These calculated values have been blurred a little, so none is exact

Hf0.5Zr0.5O2 in hafnia's polar orthorhombic form, with Hf and Zr in alternate (001) planes, complex of aluminum at a hafnium site and tantalum in place of one hafnium atom by approximate HSE06 (remark: the host may rearrange around Al_Hf–Ta_Hf(+2)) → transition level above valence band (+2/+1) 0.07 eV